Approximate values: calculated results with some random noise added.

Going by approximate r²SCAN (Ansatz, on a learned potential's structure, grain ang: 14, mesh ang: 32, relaxed ang: 10), the GB segregation energy E_seg per defect for a (21-30) grain boundary in Ru with C in hole 1 should be about -1.86 eV.
With the approximate r²SCAN functional, the partition energy ΔE (in Ge − in Si₀.₂₅Ge₀.₇₅) for substitutional S on Ge or Si sites at the Ge/Si₀.₂₅Ge₀.₇₅(001) interface (impurity sheet density 1.59×10¹⁴ cm⁻²) (remark: the alloy is an ordered stand-in) works out to about 0.1 eV.
Within approximate HSE06, the trap level E_t − E_v (+/0) for the (Oᵢ + Oᵢ) complex in monoclinic HfO₂ (P2₁/c, monoclinic) (remark: O_i–O_i(0) is lower with its parts further apart) comes to about 1.02 eV.
Note on Snᵢ migration in diamond-cubic Ge (Fd3̄m, cubic, doubly positive): three-dimensional migration energy with approximate r²SCAN is 1.3 eV.
In the approximate r²SCAN+rVV10 description of the Al(100)/monolayer MoTe₂ contact, the ideal work of separation (unrelaxed) is about 0.45 J m⁻².
System: a cubic PtP₂(110)/cubic InSb(110) stack; functional: approximate r²SCAN+rVV10 with HSE06 band edges; barrier height for electrons going from InSb to PtP₂: 1.4 eV.
The approximate r²SCAN prediction for the E(solute at interface) − E(solute in bulk Al₀.₅Ga₀.₅As) of Sc substituting for Al or Ga at the Al₀.₅Ga₀.₅As/GaAs(001) interface (impurity sheet density 1.56×10¹⁴ cm⁻²) is about 0.0 eV.
[approximate r²SCAN+rVV10 with HSE06 band edges] The barrier height for holes going from BiI₃ to GaTe for a GaTe/BiI₃ heterobilayer (remark: this method failed a lab check: barrier for holes) is -1.6 eV.
The hole injection barrier obtained with approximate r²SCAN+rVV10 with HSE06 band edges for D03 LaMg₃(100)/cubic RuSi(100) (remark: this method failed a lab check: a barrier's change between two metals on one substrate) is -0.09 eV.
For reference, the approximate HSE06 with spin–orbit coupling electron injection barrier shift for the C-doped a-Ti₀.₅₀(Si,Ge)0.50/Si₀.₅Ge₀.₅ contact (sample 1, dopant on Ge site 3 in plane 3, with 2 Ge and 2 Si neighbors) is 0.06 eV.
